W2Ru3Ir3 [Pm]
functional: ML-r2SCAN
density of states at the Fermi energy: 0.515 per eV per atom